According to ML-r²SCAN, a MoB contact to AlN (000-1) has a specific interface energy γi of 2.97 J m-2.
According to ML-r²SCAN, a V2C contact to Si (100) has a specific interface energy γi of 1.53 J m-2.
At the ML-r²SCAN level, an Y5Si3 contact to BeTe (001) shows a specific interface energy γi of -0.52 J m-2.
At the ML-r²SCAN level, a SrGe contact to 6H-SiC (000-1) shows a specific interface energy γi of 1.81 J m-2.